Surrogate-model predictions

V(110) on a C40-structured NbSi2(0001) substrate | surrogate r²SCAN+rVV10 (remark: this method has passed no lab check, and failed one on pairs that react) | work of separation (WoS) 5.23 J/m^2
Pm-3m LaMg(100) on F-43m TiCoSb(110) | surrogate r²SCAN+rVV10 (remark: this method failed a lab check: work of separation) | work of interfacial separation 2.53 J/m^2
NbP(001) (I4_1md) with a ScPt(110) (Pm-3m) overlayer | surrogate r²SCAN+rVV10 | work of interfacial separation 3.28 J/m^2
Zn2SnO4(010) (Imma) [spinel (110)] with a V(110) (Im-3m) overlayer | surrogate r²SCAN+rVV10 (remark: this method failed a lab check: work of separation) | work of interfacial separation 4.75 J/m^2